Neither calculated nor measured, every value below is a machine-learned model's estimate of what the named method would find. Some random noise has been added.

The surrogate HSE06 value of the complex binding energy (sum of the two neutral formation energies minus that of the neutral pair) for substitutional Se on the As site in the first coordination shell of a single Mo interstitial in InGaAs2 is 0.4 eV.
In the surrogate HSE06 description of a pair of adjacent defects in ZnTe (F-43m) comprising the N_Te substitutional defect and Cl substituting for Te, the binding energy (separated minus paired, all defects neutral) is 2.4 eV.
Entry for Pd on the Ce sublattice directly beside Bi occupying one O site in fluorite CeO2: surrogate HSE06 neutral-pair binding energy = 4.6 eV.
With surrogate HSE06, the neutral-state binding energy for one F atom in place of a host O atom with a single Cl atom replacing O as its nearest neighbour in bixbyite In2O3 is -0.2 eV.
In this work, the binding energy (energy released when two neutral defects form a neutral pair) for the 1NN complex of Bi at a site normally held by S with Li on the Mo sublattice in bulk 2H-MoS2 at the surrogate HSE06 level is about 1.2 eV.
Within surrogate HSE06, the defect-pair binding energy (all species neutral, positive for attraction) for the 1NN complex of the W-on-Si substitution with Ni at a site normally held by Si in ZrSiO4 (I41/amd) comes to about 2.2 eV.
Note on a defect pair in monolayer MoS2 with the Re_Mo substitutional defect next to a single B adatom (remark: all defects neutral): binding energy with surrogate HSE06 is about 1.6 eV.
Going by surrogate HSE06, the defect-pair binding energy (all species neutral, positive for attraction) for the nearest-neighbour configuration of one C atom in an interstitial position and substitutional Te on the O site in Sc2O3 should be 1.09 eV.
Result for the first-neighbour pair formed by a single Zn adatom and one Zn atom adsorbed on the sheet in monolayer MoS2 (remark: all defects neutral), surrogate HSE06 level, pair binding energy: 1.72 eV.
